# Predictions of a model fitted to DFT (not first-principles results)

We ran ML-r2SCAN meta-GGA on a neutral N-site vacancy in Ta$_{2}$CaCN$_{2}$ [P6$_{3}$/mmc] (nitrogen-rich environment) and found that its energy of formation is 3.3 eV.